Estimated by a model fitted to DFT

When Al substituting for Si as a nearest neighbour of the Sc-on-Si substitution in α-quartz SiO2 [P3221] is calculated with surrogate HSE06, the binding energy associated with Al_Si(0) + Sc_Si(0) → Al_Si–Sc_Si(0) is 0.74 eV. We ran ML-HSE06 on the In_Si-Zr_Si pair in diamond cubic Si [Fd-3m] and found that its fixed-charge binding energy (q = 0) is 0.36 eV. We ran ML-HSE06 on the V_O-K_i complex in monoclinic HfO2 and found that its binding energy (positive if they attract) (between neutral defects) is 1.4 eV. When a complex of the Ca_Si substitutional defect and B substituting for Si at nearest-neighbour separation in 3C-SiC is calculated with surrogate HSE06, the complex binding energy, B_Si(-1) + Ca_Si(-2) → B_Si–Ca_Si(-3) is -0.61 eV. When the V_N-K_i pair in wurtzite GaN [P63mc] is calculated with ML-HSE06, the energy gain upon v_N(-1) + K_i(+1) → v_N–K_i(0) is 1.34 eV. We ran ML-predicted HSE06 on In occupying one Ti site directly beside one C atom in place of a host O atom in rutile TiO2 and found that its stabilization energy of the pair in C_O(-2) + In_Ti(-1) → C_O–In_Ti(-3) is -0.17 eV. When interstitial H next to interstitial Ni in wurtzite AlN is calculated with ML-HSE06, the binding energy of the pair in charge state +2 is -0.48 eV. We ran ML-predicted HSE06 on Ag on Zr's site next to Y on Zr's site in HfZrO4 [Pc] (an ordered alloy) and found that its binding energy of the complex formed via Ag_Zr(+1) + Y_Zr(0) → Ag_Zr–Y_Zr(+1) is 0.73 eV. When zirconium on the indium site next to an extra, interstitial beryllium atom in c-In2O3 is calculated with surrogate HSE06, the neutral-state association energy is -0.73 eV. When a V_O vacancy next to a sodium atom at an interstitial site in θ-Al2O3 is calculated with ML-estimated HSE06, the binding energy of the pair in charge state -1 is 1.34 eV. We ran ML-HSE06 on Ga substituting for Zr paired with O at an interstitial site at nearest-neighbour distance in monoclinic ZrO2 and found that its complex binding energy for total charge -1 is 0.44 eV. When interstitial K next to interstitial Na in BN [F-43m] is calculated with ML-predicted HSE06, the neutral binding energy is 0.97 eV.